Machine-learning estimates, not calculations

Crystal  Space group  Case  Method  Result
C  Fd-3m, no. 227  fluorine interstitial complexed with substitutional nitrogen (F_i–N_C)  estimated hybrid DFT (HSE06)  E_bind (neutral pair from neutral constituents, positive means attraction) 5.68 eV
zincblende Si0.5Ge0.5  -  antimony dopant on a germanium site complexed with a beryllium dopant on a germanium site (SbGe–BeGe), an ordered alloy  surrogate hybrid DFT (HSE06)  E_bind (E_F at the CBM, positive means attraction) 0.63 eV
tetragonal SrTiO3  -  tantalum dopant on a strontium site complexed with a sodium dopant on a strontium site (TaSr–NaSr)  ML-predicted hybrid DFT (HSE06)  E_bind (Na_Sr^- + Ta_Sr^3+ → (Na_Sr–Ta_Sr)^2+, positive means attraction) 0.11 eV
HfZrO4  Pc  Te on O's site next to Te on O's site, an ordered alloy  surrogate hybrid DFT (HSE06)  E_bind (Te_O^2- + Te_O^0 → (Te_O–Te_O)^2-, positive means attraction) 1.02 eV
zinc-blende GaAs  F-43m  P on Ga's site next to Se on As's site  estimated hybrid DFT (HSE06)  E_bind (P_Ga^0 + Se_As^+ → (P_Ga–Se_As)^+, positive means attraction) 0.72 eV
wurtzite ZnO  P6_3mc, no. 186  cobalt interstitial complexed with a sulfur dopant on an oxygen site (Co_i–S_O)  ML-predicted hybrid DFT (HSE06)  E_bind (S_O^0 + Co_i^+ → (S_O–Co_i)^+, positive means attraction) 0.01 eV
CuAu-I ordered In0.5Ga0.5As  -  carbon dopant on an arsenic site complexed with a barium dopant on an indium site (CAs–BaIn), an ordered alloy  surrogate hybrid DFT (HSE06)  E_bind (Ba_In^- + C_As^- → (Ba_In–C_As)^2-, positive means attraction) 0.04 eV
beta-Ga2O3  C2/m, no. 12  hydrogen interstitial complexed with a niobium dopant on a gallium site (H_i–Nb_Ga)  estimated hybrid DFT (HSE06)  E_bind (Nb_Ga^+ + H_i^+ → (Nb_Ga–H_i)^2+, positive means attraction) -0.36 eV